Values estimated by a neural network for real and hypothetical materials

CaHgGeH18C14 (F-43m)
functional: ML-r²SCAN+rVV10
formation energy: 0.0 eV per atom

two-layer YI₃
functional: ML-r²SCAN+rVV10
remark: this method failed a lab check
work of separation: 0.17 J/m²

Ru₂Ir₈Fe₇Al (Fm3̄m)
functional: ML-r2SCAN
plasma frequency: 3.1 eV

Rb2B6O9F2 (Cc)
functional: ML-r2SCAN
bulk modulus: 33 GPa

V₄TaZr (C2/m)
functional: ML-r2SCAN
bulk modulus: 126 GPa

Fe₃Ru₂Y₂ (C2/m)
functional: ML-r2SCAN
estimated band gap: 0.0 eV

ZnGaCo8AsPd (Cm)
functional: ML-r2SCAN
formation energy: 0.0 eV per atom

ZnO(101̄0)–NbSn₂ interface
functional: ML-r²SCAN with HSE06 band edges
remark: this method failed a lab check
electron barrier: -0.1 eV

CaRu2B2 (C2/c)
functional: ML-r2SCAN
plasma frequency: 2.2 eV

Os₃CoY₂Si₄ (P4̄m2)
functional: ML-r2SCAN
estimated band gap: 0.0 eV

Cd₇ZnCa₃₂Te₅S₃₅ (Ibca)
functional: ML-r2SCAN
shear modulus: 35 GPa

Al₃Na₄Si₃O₁₂Cl (P4̄3n)
functional: ML-r2SCAN
static dielectric constant: 4.6

Hf₀.₅₉Zr₀.₁₉La₀.₁₂Si₀.₁O₁.₃₈₇N₀.₃₆₉ glass
functional: ML-r²SCAN with HSE06's shift
remark: a learned potential made the glass; this method failed a lab check
estimated Tauc gap: 3.9 eV

PdNiO₂Se₂ (Pm)
functional: ML-r²SCAN+rVV10
bulk modulus: 75 GPa

AgPuSrSbBr₆F₆ (Fmm2)
functional: ML-r²SCAN+rVV10
electron effective mass: 14 electron masses

NbPb₂K₃S₆ (C2/m)
functional: ML-r2SCAN
electron effective mass: 2.1 electron masses

Mn₅MgO₈ (I4̄m2)
functional: ML-HSE06
estimated band gap: 2.3 eV

Ca2Au2Sn3 (Cmcm)
functional: ML-r2SCAN
plasma frequency: 3.4 eV

Ra₃B₂O₆ (I4/mmm)
functional: ML-HSE06
estimated band gap: 4.2 eV

Sc₂SiO₅ (P1̄), Oᵢ center
functional: ML-r²SCAN with HSE06 band edges
remark: further charges may be stable
transition level above valence band (+1/0): 1.2 eV

Na2Zn2ThSeS4 (C2/m)
functional: ML-HSE06
estimated band gap: 2.4 eV

CuCa₂H₅ (Ama2)
functional: ML-r²SCAN+rVV10
electron effective mass: 0.7 electron masses

NaYTlB5H20 (C2221)
functional: ML-r2SCAN
shear modulus: 6 GPa

MgAg₂SiO₄ (I4̄), (100) slab, from the bulk band edges
functional: ML-HSE06
ionization energy: 7.5 eV

Sr₅Sb₃ (P6₃/mcm)
functional: ML-r²SCAN+rVV10
shear modulus: 24 GPa

film of orthorhombic SrZnO₂(001) on monoclinic Cu₂GeSe₃(010)
functional: ML-r²SCAN+rVV10 with HSE06 band edges
valence offset (film less substrate): -2.5 eV

(B₂O₃)₀.₄₄₄(Y₂O₃)₀.₂₆₅(ZrO₂)₀.₂₉₁ glass
functional: ML-r²SCAN with HSE06's shift
remark: a learned potential made the glass; this method failed a lab check
estimated Tauc gap: 5.8 eV

MnSn₃P₄O₁₆ (P2₁/m)
functional: ML-r²SCAN+U
estimated band gap: 1.4 eV

non-crystalline Fe₇₄Nb₁₃Ir₁₃
functional: ML-r2SCAN
remark: a learned potential made the glass
density: 9.7 g/cm³

ZnWO₄(010) (wolframite structure) with an Au(001) overlayer
functional: ML-r²SCAN+rVV10 with HSE06 band edges
electron barrier: 1.2 eV

CsRbSn2P2 (P21/m), Rb migration by the vacancy mechanism, charge: 3, path: the easiest
functional: ML-r²SCAN on a learned potential's paths
migration barrier: 0.5 eV

Bi₂Ba₃Te₂S₄ (R3̄m), T/K = 300
functional: ML-r²SCAN+rVV10
isotopically pure lattice thermal conductivity: 1.8 W/(m K)